Estimated by a model fitted to DFT

## tetragonal ZrH2(101) on a delafossite PtCoO2(01-12) substrate
surrogate r2SCAN+rVV10 results
work of separation W_sep: 2.76 J/m^2

## tetragonal HfSiS(001) on a MgCu2-type YNi2(111) substrate
surrogate r2SCAN+rVV10 results
work of separation W_sep: 2.04 J/m^2

## tetragonal TaAs(101) on an ε-Cu15Si4(110) substrate
surrogate r2SCAN+rVV10 results
work of separation W_sep: 2.89 J/m^2

## L12 PaIr3(100) on a cubic TiN(100) substrate
surrogate r2SCAN+rVV10 results
work of separation W_sep: 2.81 J/m^2

## I4/mmm ZrH2(101) on Cmcm Zr3AlN(021)
surrogate r2SCAN+rVV10 results
work of separation W_sep: 2.87 J/m^2

## orthorhombic Y4C5(010) on a hexagonal Ti3Se4(10-10) substrate
surrogate r2SCAN+rVV10 results
work of separation W_sep: 2.33 J/m^2

## Pbam Ru5Si3(100) on P-6m2 TaN(11-20)
surrogate r2SCAN+rVV10 results
work of separation W_sep: 4.17 J/m^2

## hexagonal MoP(0001) on a cubic PbSe(100) substrate
surrogate r2SCAN+rVV10 results
remark: this method failed a lab check: work of separation
work of separation W_sep: 2.66 J/m^2